Estimated by a model fitted to DFT

When VTc(100) (Pm-3m) with a TaB2(10-11) (P6/mmm) overlayer is calculated with ML-r2SCAN+rVV10, the ideal work of separation is 4.96 J m⁻².